# Machine-learning estimates for real and hypothetical materials

We ran ML-r2SCAN shifted to the HSE06 gap on AlSiTc [#107] and found that its birefringence (λ = 589 nm) is 0.44.